These calculated values have been blurred a little, so none is exact.

The conduction band discontinuity ΔE$_{c}$ (positive if higher in GaAs$_{0.4375}$P$_{0.5625}$) for an In$_{0.3125}$Al$_{0.6875}$As$_{0.375}$P$_{0.625}$/GaP$_{0.5625}$As$_{0.4375}$ heterostructure on GaAs(001), according to approximate HSE06+SOC, is 0.1 eV.
The short answer is that the approximate HSE06+SOC energy change on segregation from the bulk for Sn substituting for Si in plane 3 (site 1, 4 Si neighbors) at the a-Mo$_{0.33}$Si$_{0.67}$/Si interface, sample 3 is about -0.13 eV.
The approximate r2SCAN meta-GGA functional places the E$_{m}$ (3D) for diffusion of interstitial Ga in InP (charge state +3) at 1.55 eV.
When the C$_{O}$–Si$_{Hf}$ center in ferroelectric orthorhombic HfO$_{2}$ is treated with approximate HSE06 hybrid DFT, the (+2/+4) thermodynamic transition level above the valence band edge is about 3.09 eV.
[approximate r2SCAN meta-GGA] The association energy (positive if bound) for (Hf$_{Si}$–V$_{Si}$)′′′′ formed from Hf$_{Si}^{×}$ + V$_{Si}$′′′′ for the Hf$_{Si}$–V$_{Si}$ center in beta-Si$_{3}$N$_{4}$ (remark: Hf_Si–v_Si(-4) may not be converged; Hf_Si–v_Si can rearrange into a lower defect; v_Si(-4) may not be converged; v_Si can rearrange into a lower defect) is about 2.19 eV.
The approximate HSE06 hybrid DFT data give the (-1/+1) thermodynamic transition level above the valence band edge for the Ge$_{Si}$–P$_{Si}$ center in beta-Si$_{3}$N$_{4}$ as about 3.90 eV.
If approximate HSE06 hybrid DFT is used for Li on Be's site next to interstitial H in wurtzite BeO (P63mc), the resulting metastable (-1/0) thermodynamic transition level below the conduction band edge is about 2.4 eV.
Note that the approximate HSE06 hybrid DFT association energy (positive if bound) for neutral pair from neutral constituents for the F$_{i}$–F$_{i}$ center in CaF$_{2}$ (#225) is about 0.4 eV.
For Ga on Hf's site next to Y on Zr's site in HfZrO4 (Pc, an ordered alloy) (remark: the host may rearrange around Ga_Hf–Y_Zr(+2); the host may rearrange around Ga_Hf–Y_Zr(+1)), we find the approximate HSE06 hybrid DFT (+1/+2) thermodynamic transition level above the valence band edge to be 0.5 eV.
For a system consisting of C on O's site next to F on O's site in α-quartz SiO2 (P3221) (remark: C_O–F_O(0) has rearranged away from the named sites; C_O–F_O(-1) has rearranged away from the named sites), the approximate HSE06 hybrid DFT (-1/0) thermodynamic transition level below the conduction band edge is 3.16 eV.
We report the approximate r2SCAN meta-GGA metastable (-1/0) thermodynamic transition level above the valence band edge for Ga on Si's site next to interstitial H in α-quartz SiO2 (P3221) as about 5.9 eV.
The E$_{seg}$ (from bulk Ge) that approximate r2SCAN meta-GGA assigns to Sn in place of Ge or Si at the interface of Ge on Si0.25Ge0.75(001) (0.79×10¹⁴ per cm²) (remark: the alloy is an ordered stand-in) is about -0.03 eV.
The approximate r2SCAN (Ansatz, mesh ang: 32) prediction for the segregation energy per defect of the N-doped Co Σ3(111) grain boundary (interstitial site 1, 4-fold supercell) is -0.4 eV.
For Sn migration by the vacancy mechanism in Al (Fm-3m, fcc, on Al's site, paired with a vacancy of Al), the single-vacancy formation energy expected from approximate r2SCAN meta-GGA is about 0.53 eV.
With the approximate r2SCAN meta-GGA functional, the metastable (-2/-1) thermodynamic transition level above the valence band edge for the La$_{Hf}$–Y$_{Hf}$ center in polar orthorhombic HfO$_{2}$ (#29) works out to 0.5 eV.
The approximate r2SCAN meta-GGA number for the E$_{m}$ (3D) of Ag migration by the vacancy mechanism in TiN (Fm-3m, rock-salt, on Ti's site, paired with a vacancy of Ti) is 3.54 eV.
The approximate PBE0 prediction for the (-3/-2) thermodynamic transition level above the valence band edge of the Ga$_{Hf}$–Ti$_{Hf}$ center in ordered Hf$_{0.5}$Zr$_{0.5}$O$_{2}$ (#7, chemically ordered alloy) is 5.9 eV.
Our approximate HSE06 hybrid DFT estimate of the migration barrier in the (0 0 1) plane for diffusion of interstitial Ag in AlN (charge state +1) is 0.9 eV.
